Estimated by a model fitted to DFT

According to ML-r²SCAN+rVV10, a film of hexagonal MoS2(0001) on orthorhombic BaBr2(001) has a work of separation of 0.27 J/m².

At the ML-r²SCAN+rVV10 level, a film of cubic Si(111) on quartz-type AlAsO4(0001) shows a work of separation of 1.73 J/m².

According to ML-r²SCAN+rVV10, a film of tetragonal Mo2N(001) on orthorhombic FeAl3Si2(001) has a work of separation of 3.71 J/m².

At the ML-r²SCAN+rVV10 level, Pnnm Pd2B(101) on P42/mnm IrO2(100) shows a work of separation of 2.33 J/m².